# Properties predicted by machine learning for materials that may not exist

ML-r2SCAN run on ZnPd2MnN (space group P4/mmm) finished: wavelength of the reflectance dip = 509 nm
ML-r2SCAN run on ThTa9Co5B23 (space group R3m) finished: wavelength of the reflectance dip = 505 nm
ML-r2SCAN run on MoScZr2C4 (space group R3m) finished: wavelength of the reflectance dip = 490 nm
ML-r2SCAN run on AlZn2B3Ir6 (space group R-3m) finished: wavelength of the reflectance dip = 585 nm
ML-r2SCAN run on MgCrAu6 (space group P4/mmm) finished: wavelength of the reflectance dip = 456 nm
ML-r2SCAN run on In6NbCa6O12 (space group Cmcm) finished: wavelength of the reflectance dip = 494 nm
ML-r2SCAN run on In3Ga4MgCa2 (space group P-4m2) finished: wavelength of the reflectance dip = 586 nm
ML-r2SCAN run on Zr12Y7Se15I7 (space group Pmmn) finished: wavelength of the reflectance dip = 476 nm
ML-r2SCAN run on SeMo (space group Pm-3m) finished: wavelength of the reflectance dip = 461 nm
ML-r2SCAN run on CoOs2ZrSb4 (space group P-3m1) finished: wavelength of the reflectance dip = 477 nm
ML-r²SCAN+rVV10 run on La4IrTe3 (space group Cmmm) finished: wavelength of the reflectance dip = 675 nm
ML-r²SCAN+rVV10 run on Y5PSe4 (space group I4/mmm) finished: wavelength of the reflectance dip = 474 nm
ML-r2SCAN run on Co2Mn5Os (space group I4/mmm) finished: wavelength of the reflectance dip = 521 nm
ML-r2SCAN run on Ga18La2Sr (space group P4/mmm) finished: wavelength of the reflectance dip = 546 nm
ML-r²SCAN+rVV10 run on Sn4NiS5 (space group I4/mmm) finished: wavelength of the reflectance dip = 514 nm
ML-r²SCAN+rVV10 run on FeYb2Se4 (space group Fd-3m) finished: wavelength of the reflectance dip = 544 nm
ML-r2SCAN run on Sn3Cu6La3GeP2 (space group Pm) finished: wavelength of the reflectance dip = 547 nm
ML-r²SCAN+rVV10 run on Pu2Cs2Cl7 (space group Cmmm) finished: wavelength of the reflectance dip = 578 nm
ML-r2SCAN run on Ce6CO3N2 (space group C2/m) finished: wavelength of the reflectance dip = 481 nm
ML-r2SCAN run on Zn4AuAgCu2 (space group Amm2) finished: wavelength of the reflectance dip = 470 nm
ML-r2SCAN run on Ga3AgHf3Ge2 (space group P-62m) finished: wavelength of the reflectance dip = 517 nm
ML-r2SCAN run on WAsIr (space group Imm2) finished: wavelength of the reflectance dip = 551 nm
ML-r2SCAN run on InAgPtRh (space group F-43m) finished: wavelength of the reflectance dip = 505 nm
ML-r2SCAN run on Ag3PdCa3 (space group C2/m) finished: wavelength of the reflectance dip = 544 nm
ML-r2SCAN run on InHg2Ti2 (space group P4/m) finished: wavelength of the reflectance dip = 457 nm
ML-r2SCAN run on Ni4Sr2SSb3 (space group Cccm) finished: wavelength of the reflectance dip = 427 nm
ML-r2SCAN run on Zn4Ni8Ge10BPt (space group Cmc21) finished: wavelength of the reflectance dip = 552 nm
ML-r²SCAN+rVV10 run on GaLaSb2 (space group P4/nmm) finished: wavelength of the reflectance dip = 616 nm
ML-r2SCAN run on NbIr4Cu3 (space group I4/mmm) finished: wavelength of the reflectance dip = 591 nm
ML-r2SCAN run on VIn2BaGe (space group Imm2) finished: wavelength of the reflectance dip = 537 nm
ML-r2SCAN run on Sn5Al2Ti5 (space group C2/m) finished: wavelength of the reflectance dip = 446 nm
ML-r2SCAN run on NiY2Ge2Se (space group Pm) finished: wavelength of the reflectance dip = 493 nm